Estimates for ideal, clean interfaces

## Fd3̄m NdMg₂(110)/F4̄3m ZnTe(110)
surrogate r²SCAN+rVV10 results
remark: this method failed a lab check: work of separation
ideal work of separation: 1.47 J/m2

## I4̄ Zr₃Te(101)/Fm3̄m Pd(110)
surrogate r²SCAN+rVV10 results
ideal work of separation: 4.42 J/m2